# Machine-learning estimates for real and hypothetical materials (not first-principles results)

ML-r2SCAN, quasi-harmonic to first order gives NbYO4 (#141) a r2SCAN-calculated average linear thermal expansivity at T = 300 K of 3.4 10⁻⁶/K.
ML-r²SCAN predicts that the (11-1) surface of ScSbO4 (P2/c) has an E_surf of 1.27 J/m^2.
ML-r2SCAN with hybrid band edges predicts that a GaN channel with a Ti0.6Am0.4O1.8 dielectric (remark: a learned potential made the glass; this method failed a lab check) has an electron barrier height of 0.87 eV.
an ML model of a learned potential predicts that Se41S59 glass has a mass density of 2.87 g/cm3.
ML-r2SCAN+U gives a Sr3Fe2O6(101) slab (#139) (from the bulk band edges) an ionization potential of 4.60 eV.
ML-HSE06 predicts that AlSbSe4 (#12) has a predicted band gap of 0.04 eV.
ML-r2SCAN+rVV10 predicts that Co2MnSi(110) on a Ta2AlC(0001) substrate (remark: this method failed a lab check) has an interface separation energy of 5.14 J/m^2.
ML-r2SCAN+rVV10 with HSE06 band edges gives Cu(001) on Sr-ended SrHfO3(010) (orthorhombic perovskite structure) an Ec − EF at the interface of 2.42 eV.
ML-r²SCAN predicts that Ti5Pd5Bi3 (#160) has a shear modulus of elasticity of 33.7 GPa.
ML-r2SCAN+rVV10 predicts that Ca2AgCuBi2 (#187) has a predicted band gap of 0.00 eV.
ML-r²SCAN predicts that the (100) surface of Ag2AuIrS4 (Pbam) has an E_surf of 0.57 J/m^2.
ML-r²SCAN predicts that the (101) face of AlHfO2(BO3) (#2) has an ionization potential of 7.21 eV.